# A fitted model's guesses for real and hypothetical materials

Calculations on Pd deposited on 4H-SiC(000-1) with ML-r²SCAN with HSE06 band edges (remark: this method failed a lab check) yield an n-SBH of 1.1 eV.

With ML-r²SCAN with HSE06 band edges, we obtain for TiC deposited on AlN(10-10) (remark: this method failed a lab check) an n-SBH of 2.3 eV.

With ML-r²SCAN with HSE06 band edges, we obtain for TaN deposited on SiGe(100) (remark: this method failed a lab check) an n-SBH of 0.9 eV.

With ML-r²SCAN with HSE06 band edges, we obtain for VIr deposited on InP(100) (remark: this method failed a lab check) an n-SBH of 0.4 eV.

Calculations on TiC deposited on AlGaAs2(110) with ML-r²SCAN with HSE06 band edges (remark: this method failed a lab check) yield an n-SBH of 0.7 eV.

With ML-r²SCAN with HSE06 band edges, we obtain for IrGa deposited on CdSe(000-1) (remark: this method failed a lab check) an n-SBH of 0.1 eV.

With ML-r²SCAN with HSE06 band edges, we obtain for ZrB2 deposited on ZnSe(001) (remark: this method failed a lab check) an n-SBH of 0.8 eV.

With ML-r²SCAN with HSE06 band edges, we obtain for PdSn4 deposited on AlN(10-10) (remark: this method failed a lab check) an n-SBH of 2.6 eV.

With ML-r²SCAN with HSE06 band edges, we obtain for Ru on GaN(10-10) (remark: this method failed a lab check) an n-SBH of 1.3 eV.

With ML-r²SCAN with HSE06 band edges, we obtain for MgAg deposited on 3C-SiC(110) (remark: this method failed a lab check) an n-SBH of 0.7 eV.

Calculations on Ni2P deposited on Si(100), with Ga segregated at the interface with ML-r²SCAN with HSE06 band edges (remark: this method failed a lab check) yield an n-SBH of 0.6 eV.

With ML-r²SCAN with HSE06 band edges, we obtain for NiB on AlAs(110) (remark: this method failed a lab check) an n-SBH of 0.8 eV.